{"formula": "Si/GaAs interface, pseudomorphic on GaAs(001)", "xc": "ML-HSE06 + SOC", "remark": "this method failed a lab check", "electron barrier from Si into GaAs [eV]": 0.62}